Values estimated by a neural network for materials that may not exist

ML-r²SCAN run on Al₂CoS₄ (space group Fd3̄m) finished: effective mass (holes) = 1.24 mₑ